| Formula | Space group | System | Method | Remark | Result |
|---|---|---|---|---|---|
| BaCa5Te6 | No. 12 | H on the Te site, optimal growth conditions for forming the defect | ML-r2SCAN+rVV10 with HSE06 band edges | further charges may be stable | ΔHf (EF = E_VBM + Eg/2) 1.78 eV |
| copper containing dissolved calcium at 450 kelvin | - | - | ML-r2SCAN | - | free energy change per solute atom on segregation from the bulk to grain boundaries -1.41 eV |
| TiC3N4 | Pm-3m | neutral N vacancy, N-rich | ML-r2SCAN | - | E_f 1.28 eV |
| In0.6875Al0.3125As/In0.25Ga0.75As heterostructure on a (001) InP substrate | - | - | ML-HSE06 + SOC | this method failed a lab check | electron barrier from In0.6875Al0.3125As into In0.25Ga0.75As -0.21 eV |
| (ZnO)0.701(Al2O3)0.299 glass | - | - | ML-r2SCAN+rVV10 | a learned potential made the glass | density 4.24 g/cm^3 |
| (SiO2)0.969(Ga2O3)0.031 glass | - | - | ML-HSE06 | a learned potential made the glass | predicted band gap including tail states 6.23 eV |
| HgCrGa4S8 | No. 81 | - | ML-r2SCAN | - | CBM effective mass 1.76 m0 |
| monolayer Sb2Te3 on NiAl(110) | - | - | ML-r2SCAN+rVV10 with HSE06 band edges | this method failed a lab check | n-SBH -0.26 eV |